Approximate values from a learned model for real and hypothetical materials.

* HfTi3N2 (Amm2): ML-r2SCAN mean phonon frequency 337 cm-1